Surrogate-model predictions

{"compound": "O-terminated PtCoO2 (01−11)/Tl (0001) interface", "method": "ML-estimated r2SCAN+rVV10", "remark": "this method has passed no lab check, and failed one on pairs that react", "work of separation [J/m²]": 1.64}
{"compound": "rhombohedral NaTlO2 (10-14) grown on tetragonal PtS (101)", "method": "ML-estimated r2SCAN+rVV10", "work of separation [J/m²]": 1.09}
{"compound": "trigonal Ac2O3 (0001) grown on cubic RbBr (100)", "method": "ML-estimated r2SCAN+rVV10", "work of separation [J/m²]": 0.38}
{"compound": "R-3m LiPb(10-11) on Pm-3n Mo3Si(110)", "method": "ML-estimated r2SCAN+rVV10", "work of separation [J/m²]": 2.61}